Properties predicted by machine learning for known or invented materials:

ML-HSE06+SOC run on In0.25Al0.5625Ga0.1875N/In0.125Al0.25Ga0.625N heterojunction, strained to GaN (0001) (remark: this method failed a lab check) finished: conduction band discontinuity ΔE_c (positive if higher in the second layer) = 0.00 eV
ML-HSE06+SOC run on GaP0.75As0.25/AlP heterojunction, strained to GaAs (001) (remark: this method failed a lab check) finished: conduction band discontinuity ΔE_c (positive if higher in the second layer) = -0.47 eV
ML-HSE06+SOC run on Zn0.125Cd0.875S/Cd0.5625Mg0.4375S on InAs(001) (remark: this method failed a lab check) finished: conduction band discontinuity ΔE_c (positive if higher in the second layer) = 0.45 eV
ML-HSE06+SOC run on Ga0.375In0.625P/Al0.8125Ga0.1875P0.25Sb0.75 heterojunction, strained to GaAs (001) (remark: this method failed a lab check) finished: conduction band discontinuity ΔE_c (positive if higher in the second layer) = 0.00 eV